According to ML-r²SCAN, Ca2CdAs12O21 in Pmmm has a R (below E_g) of 0.10.
According to ML-r2SCAN and r2SCAN+rVV10, Cu2WS7 in Cm has a R (below E_g) of 0.20.